These calculated values have been blurred a little, so none is exact

approximate hybrid DFT (HSE06) gives Si on In's site next to interstitial O in bixbyite In2O3 in Ia-3 a binding energy (positive if they attract) (Si_In(+1) + O_i(+1) → Si_In–O_i(+2)) of 0.52 eV.
approximate hybrid DFT (HSE06) predicts that the Ta-Y pair (Ta_Hf–Y_Hf) in ferroelectric orthorhombic HfO2 (remark: some electrons of Ta_Hf–Y_Hf(-6) may be the host's own; Ta_Hf–Y_Hf(-6) may not be converged; some electrons of Ta_Hf(-5) may be the host's own; Ta_Hf(-5) may not be converged) has a binding energy (positive if they attract) (Ta_Hf(-5) + Y_Hf(-1) → Ta_Hf–Y_Hf(-6)) of -0.28 eV.
approximate hybrid DFT (HSE06) gives the vacancy-H pair (v_Se–H_i) in 2H-WSe2 in P6_3/mmc a binding energy (positive if they attract) (v_Se(-1) + H_i(+1) → v_Se–H_i(0)) of 1.58 eV.
approximate hybrid DFT (HSE06) gives the Al-Hf pair (Al_Si–Hf_Si) in β-Si3N4 in P6_3/m (remark: some electrons of Al_Si–Hf_Si(-3) may be the host's own; some electrons of Hf_Si(-2) may be the host's own) a binding energy (positive if they attract) (Fermi level at the conduction band's bottom) of -0.64 eV.
approximate hybrid DFT (HSE06) predicts that the N-Ti pair (N_O–Ti_Hf) in hafnon (HfSiO4) (remark: N_O–Ti_Hf(+5) may not be converged; the host may rearrange around N_O–Ti_Hf(+5); N_O(+5) may not be converged; the host may rearrange around N_O(+5)) has a binding energy (positive if they attract) (N_O(+5) + Ti_Hf(0) → N_O–Ti_Hf(+5)) of -0.07 eV.
approximate hybrid DFT (HSE06) predicts that the Ga-N pair (Ga_Sn–N_O) in alpha-SnO in P4/nmm has a binding energy (positive if they attract) (between neutral defects) of 0.58 eV.
approximate hybrid DFT (HSE06) gives the Ti-H pair (Ti_Mg–H_i) in rock-salt MgO a binding energy (positive if they attract) (Ti_Mg(+1) + H_i(-1) → Ti_Mg–H_i(0)) of 1.8 eV.
approximate hybrid DFT (HSE06) gives the N-vacancy pair (N_Se–v_Zn) in cubic ZnSe (remark: the host may rearrange around N_Se–v_Zn(0); N_Se–v_Zn can rearrange into a lower defect) a binding energy (positive if they attract) (between neutral defects) of 0.48 eV.
approximate hybrid DFT (HSE06) predicts that Si on Al's site next to a vacancy of Al in zinc-blende AlAs in F-43m (remark: Si_Al–v_Al can rearrange into a lower defect; v_Al can rearrange into a lower defect) has a binding energy (positive if they attract) (Si_Al(+1) + v_Al(-2) → Si_Al–v_Al(-1)) of 0.87 eV.
approximate hybrid DFT (HSE06) gives the P-vacancy pair (P_Si–v_Si) in α-quartz SiO2 (remark: P_Si–v_Si(-3) may not be converged; v_Si(-4) may not be converged) a binding energy (positive if they attract) (P_Si(+1) + v_Si(-4) → P_Si–v_Si(-3)) of 4.32 eV.
approximate hybrid DFT (HSE06) gives the Ge-vacancy pair (Ge_Zr–v_O) in monoclinic ZrO2 a binding energy (positive if they attract) (Fermi level at mid-gap) of 0.85 eV.
approximate hybrid DFT (HSE06) gives the C-Ti pair (C_O–Ti_Al) in α-Al2O3 in R-3c a binding energy (positive if they attract) (C_O(-1) + Ti_Al(0) → C_O–Ti_Al(-1)) of 1.94 eV.
approximate hybrid DFT (HSE06) predicts that the B-O pair (B_N–O_N) in hexagonal BN has a binding energy (positive if they attract) (between neutral defects) of 3.53 eV.
approximate hybrid DFT (HSE06) predicts that the N-N pair (N_O–N_O) in rutile GeO2 has a binding energy (positive if they attract) (between neutral defects) of 0.16 eV.
approximate hybrid DFT (HSE06) gives the Cl-Ga pair (Cl_C–Ga_Si) in 4H-SiC a binding energy (positive if they attract) (Cl_C(+1) + Ga_Si(-1) → Cl_C–Ga_Si(0)) of 1.04 eV.
approximate hybrid DFT (HSE06) gives the vacancy-vacancy pair (v_Al–v_N) in wurtzite AlN in P6_3mc (remark: v_Al can rearrange into a lower defect) a binding energy (positive if they attract) (v_Al(+1) + v_N(+1) → v_Al–v_N(+2)) of 2.77 eV.
approximate hybrid DFT (HSE06) predicts that the Be-H pair (Be_Ga–H_i) in cubic GaAs has a binding energy (positive if they attract) (Fermi level at mid-gap) of 0.83 eV.
approximate hybrid DFT (HSE06) gives the F-H pair (F_i–H_i) in InGaZnO4 in P2/m (atomically ordered alloy) (remark: F_i can rearrange into a lower defect) a binding energy (positive if they attract) (F_i(0) + H_i(+1) → F_i–H_i(+1)) of 0.66 eV.
approximate hybrid DFT (HSE06) predicts that Ag on Zn's site next to N on O's site in wurtzite ZnO in P63mc (remark: the host may rearrange around N_O(+3)) has a binding energy (positive if they attract) (Ag_Zn(0) + N_O(+3) → Ag_Zn–N_O(+3)) of 1.72 eV.
approximate hybrid DFT (HSE06) predicts that Zn on Ga's site next to interstitial H in CuAu-I ordered InGaAs2 in P-4m2 (an ordered alloy) has a binding energy (positive if they attract) (between neutral defects) of 1.22 eV.
approximate hybrid DFT (HSE06) predicts that the Mg-Mg pair (Mg_Hf–Mg_Hf) in ordered Hf0.5Zr0.5O2 in Pc (atomically ordered alloy) (remark: Mg_Hf–Mg_Hf(-4) can rearrange into a lower defect; Mg_Hf–Mg_Hf(-4) may not be converged) has a binding energy (positive if they attract) (Fermi level at the conduction band's bottom) of -0.24 eV.
approximate hybrid DFT (HSE06) predicts that N on O's site next to Sr on La's site in rhombohedral LaAlO3 in R-3c has a binding energy (positive if they attract) (N_O(-1) + Sr_La(-1) → N_O–Sr_La(-2)) of -0.23 eV.
approximate hybrid DFT (HSE06) gives the C-Si pair (C_O–Si_Ga) in β-Ga2O3 in C2/m (remark: C_O–Si_Ga(+5) may not be converged) a binding energy (positive if they attract) (Fermi level at mid-gap) of -1.17 eV.
approximate hybrid DFT (HSE06) gives F on O's site next to N on O's site in hexagonal La2O3 in P-3m1 (remark: the host may rearrange around F_O–N_O(+6); F_O–N_O(+6) may not be converged; the host may rearrange around N_O(+5); N_O(+5) may not be converged) a binding energy (positive if they attract) (F_O(+1) + N_O(+5) → F_O–N_O(+6)) of -0.58 eV.